{"formula": "CuYP2S6", "sg": "P-31c", "case": "Te on S's site, in the growth that favours it most", "xc": "ML-r2SCAN+rVV10 with HSE06 band edges", "remark": "further charges may be stable", "formation energy (E_F = E_g/2) [eV]": 0.47}
{"formula": "Ga (elemental gallium)", "sg": "Fd-3m, No. 227", "case": "isolated Co impurity", "xc": "ML-DFT (r2SCAN)", "solution energy relative to the elemental solute [eV]": 0.42}
{"formula": "Sc2InCo11Ni3", "sg": "Cmmm, No. 65", "case": "neutral point defect Vac_Co, Co-rich", "xc": "ML-DFT (r2SCAN)", "formation energy [eV]": 1.17}
{"formula": "Na2Sn3ON2", "sg": "Cm", "xc": "ML-DFT (r2SCAN)", "modulus of rigidity (G) [GPa]": 25.7}
{"formula": "interface of Ge1−xSnx (x = 0.0625) with Si1−xGex (x = 0.59375), (110) orientation, at the in-plane lattice constant of Sn", "xc": "ML-HSE06 + SOC", "remark": "this method failed a lab check", "VBO (Ge0.9375Sn0.0625 − Si0.40625Ge0.59375) [eV]": 0.18}
{"formula": "MgRh2In(112) surface", "sg": "P-4m2, No. 115", "xc": "an ML model of the study of adsorption in HSE06+D4 (starting from r2SCAN+rVV10's structures)", "O adsorption energy (HSE06+D4) [eV]": 0.14}
{"formula": "Mg3V2O8 (magnesium orthovanadate)", "sg": "Pn-3, No. 201", "xc": "ML-r2SCAN+U", "estimated E_gap [eV]": 3.88}
{"formula": "a-Al0.91Bi0.09O1.5", "xc": "ML-DFT (r2SCAN)", "remark": "a learned potential made the glass", "static relative permittivity": 9.9}
{"formula": "a-Al2O3-B2O3-SiO2-La2O3 (30.5 mol% SiO2, 16.1 mol% B2O3 and 6.8 mol% La2O3, balance Al2O3)", "xc": "ML-r2SCAN+rVV10", "remark": "a learned potential made the glass", "density (d) [g/cc]": 3.11}
{"formula": "TaReMo2N2", "sg": "I4/mmm, No. 139", "xc": "ML-r2SCAN+rVV10", "plasma frequency [eV]": 5.52}
{"formula": "film of AuGa on AlN (0001)", "xc": "ML-r2SCAN with HSE06 band edges", "remark": "this method failed a lab check", "n-type Schottky barrier [eV]": 2.49}
{"formula": "GdNiIrGa", "sg": "I-4m2, No. 119", "xc": "ML-DFT (r2SCAN)", "modulus of rigidity (G) [GPa]": 42.9}
{"formula": "Mo3Sn8Ir", "sg": "P3m1, No. 156", "xc": "ML-DFT (r2SCAN)", "plasma frequency [eV]": 2.32}
{"formula": "SnAlN2", "sg": "Pmc2_1, No. 26", "case": "point defect Cr_Sn", "xc": "ML-r2SCAN with HSE06 band edges", "remark": "further charges may be stable", "(-/0) level relative to the valence band maximum [eV]": 1.60}
{"formula": "Hf4Ge2C3", "sg": "I-4m2, No. 119", "xc": "ML-DFT (r2SCAN)", "K_0 [GPa]": 173}
{"formula": "LiSi2AgSb2S8", "sg": "P21", "xc": "ML-hybrid DFT (HSE06)", "high-frequency dielectric constant": 6.00}